# Machine-learning estimates for materials that may not exist (not calculations)

Crystal  Symmetry  Theory  Dielectric loss factor ε″ at 633 nm wavelength
LaZnInC  P4/nmm  ML-r2SCAN  15
Zr5ZnInCu9Ge4  R3m  ML-r2SCAN  22
Y3Ti4  Cmcm  ML-r2SCAN  23
Y3AgGa3Ge2  Pmmm  ML-r2SCAN  25
Ce8Te9Se4S3  Pnma  ML-r²SCAN+rVV10  8
RhPt6Ta  P4/mmm  ML-r2SCAN  32
Sr3ThAl12Si16Rh4  P1  ML-r2SCAN  24
Y4PZn3  P4/mmm  ML-r2SCAN  17
Li2ZnSi  P6_3/mmc  ML-r2SCAN  6
CaLaNi4Ga2  P2/m  ML-r2SCAN  16
LaZr7Al11Zn7Ir  I4/mmm  ML-r2SCAN  22
Rh4Pt2In2B  I4/mmm  ML-r2SCAN  28
LaSrCu2Sn4  Immm  ML-r2SCAN  20
Pt3AgIn4  Pmmm  ML-r2SCAN  15
Mg4Sn2Ir2PdRh7  P-6m2  ML-r2SCAN  22
Y3Pa3Ge2Si9  Pmma  ML-r2SCAN  21
Sc5ZnTl3  P6_3/mcm  ML-r2SCAN  15
Al14Ga7Cu3  I4/mcm  ML-r2SCAN  33
Y6Ga2AsTe3  C2/m  ML-r²SCAN+rVV10  8
Sc3Al4  P3m1  ML-r2SCAN  20
Pt4Cu5Zn  P-1  ML-r2SCAN  20
ScZrPtZn  Pmmm  ML-r2SCAN  16
hafnium monosulfide (HfS)  Fm-3m  ML-r2SCAN  10
ordered Sc2Se2.5Te0.5  C2/m  ML-r2SCAN  8